Approximate values from a learned model for real and hypothetical materials.

| crystal | symmetry | theory | bulk modulus [GPa] |
|---|---|---|---|
| Pd6CuV | P4/mmm | ML-r²SCAN | 185 |
| Ba2Nb4AlGe3 | P-4m2 | ML-r²SCAN | 69 |
| Y3AgCu2 | P4/mmm, tetragonal | ML-r²SCAN | 75 |
| Sc2Co20Ni3Rh5 | Imm2 | ML-r²SCAN | 195 |
| AlCu2Pd2Au | Immm, orthorhombic | ML-r²SCAN | 166 |
| RbIn3Te4 | Cm, monoclinic | ML-r2SCAN+rVV10 | 20.9 |
| Nb2RhGa2 | C2/m, monoclinic | ML-r²SCAN | 182 |
| Bi2Rh2S | R3m | ML-r2SCAN+D4 | 74 |